These calculated values have been blurred a little, so none is exact

| Compound | Symmetry | System | Method | Remark | Result |
|---|---|---|---|---|---|
| C | Fd-3m | substitutional Al on the C site directly beside Al at a site normally held by C | approximate HSE06 | - | -1/-2 charge-state transition energy above the VBM 4.57 eV |
| 4H-SiC | P63mc | O at an interstitial site adjacent to S substituting for C | approximate HSE06 | at or just beyond a band edge in HSE06 | transition level above valence band (0/-1) 2.84 eV |
| Cu2O | Pn-3m | substitutional Cl on the O sublattice next to a H_i interstitial | approximate HSE06 | - | ε(0/-1) above the valence band maximum 1.38 eV |
| alpha-quartz SiO2 | - | nearest-neighbour configuration of the C-on-O substitution and C at a site normally held by O | approximate HSE06 | the host may rearrange around C_O–C_O(+2) | transition level above valence band (+2/0) 1.84 eV |
| h-BN | P63/mmc | H_i-H_i pair | approximate HSE06 | - | 0/-2 thermodynamic level (from VBM) 4.74 eV |
| hafnon, HfSiO4 | - | oxygen vacancy | approximate HSE06 | - | ε(+2/0) − E_V 3.48 eV |
| beta-Si3N4 | P63/m | Hf_Si substitution beside a C atom occupying a N site | approximate HSE06 | some electrons of C_N–Hf_Si(-2) may be the host's own | thermodynamic charge transition level (-1/-2) from the valence band 5.52 eV |
| HfZrO4 | Pc | Sc-on-Hf substitution next to La substituting for Zr, an ordered alloy | approximate HSE06 | - | 0/-2 level relative to the VBM 1.21 eV |
| zinc-blende InP | F-43m | C_P substitution next to a Cd_In substitution | approximate HSE06 | C_P–Cd_In can rearrange into a lower defect | transition level above valence band (-1/-2) -0.19 eV |
| polar orthorhombic HfO2 | - | complex of a carbon atom occupying an oxygen site and zirconium at a hafnium site | approximate HSE06 | - | ε(+3/+1) above the valence band maximum 2.85 eV |
| SiGe, ordered as zinc blende (the real alloy is random) | - | nearest-neighbour configuration of a single B atom replacing Ge and an empty Si lattice site | approximate HSE06 | - | transition level above valence band (0/-1) 0.29 eV |
| zinc-blende GaP | F-43m | O-on-P substitution next to a single O atom replacing P | approximate HSE06 | the host may rearrange around O_P–O_P(0) | +2/0 ionization level above the VBM 0.55 eV |
| alpha-Al2O3 | R-3c | La_Al-Zn_Al pair | approximate HSE06 | - | +1/0 thermodynamic level (from VBM) 1.43 eV |
| monoclinic ZrO2 | - | C on O's site next to interstitial F | approximate HSE06 | C_O–F_i(0) can rearrange into a lower defect; the host may rearrange around C_O–F_i(0); C_O–F_i(-1) can rearrange into a lower defect; the host may rearrange around C_O–F_i(-1); C_O–F_i can rearrange into a lower defect | transition level above valence band (0/-1) 3.56 eV |
| InGaZnO4 | P2/m | Al on Ga's site next to a vacancy of Ga, an ordered alloy | approximate HSE06 | Al_Ga–v_Ga can rearrange into a lower defect | -2/-3 charge-state transition energy above the VBM 1.3 eV |
| cassiterite (SnO2) | - | Ga at a site normally held by Sn directly beside substitutional F on the O site | approximate HSE06 | - | transition level above valence band (+1/0) -0.07 eV |